Estimates from a network trained on simulations for materials that may not exist

## Al alloyed with O (T = 450 K)
ML-r²SCAN results
free energy of segregation to grain boundaries: -0.35 eV

## GeTa4SiO7(LaO3)2 in P1, (010) surface
ML-r²SCAN results
surface energy: 1.08 J/m2

## (010) B2S3 surface in No. 9
ML-r2SCAN+rVV10 results
ionization potential: 6.07 eV

## AuSe2 in Pnnm
ML-r²SCAN results
bulk modulus: 48.6 GPa

## Zr3TiO8 in No. 121, point defect H_i
ML-DD-RSH-CAM results
remark: further charges may be stable
transition level above valence band (+1/0): 4.56 eV

## amorphous tantalum lanthanum oxynitride (Ta0.75La0.25O0.692N1.038)
ML-r2SCAN with HSE06's shift results
remark: a learned potential made the glass; this method failed a lab check
estimated Tauc gap: 3.13 eV

## Pd2Ge/H-terminated diamond(001)
ML-r²SCAN results
interface energy: 1.44 J/m²

## CaAl2As12S7 in P-6
ML-r²SCAN results
shear modulus: 8.5 GPa

## Sr3CaF8 in No. 139
ML-r²SCAN results
electron effective mass: 0.56 m_e

## Cd2TeO in P3m1
ML-r²SCAN results
mean linear thermal expansion at 300 K: 6.3 ppm/K

## (11-26) Ca2AgPt3 surface in No. 166
ML-r²SCAN results
work function: 3.53 eV

## SrCaZn6S8 in No. 31
ML-r²SCAN results
estimated band gap: 2.65 eV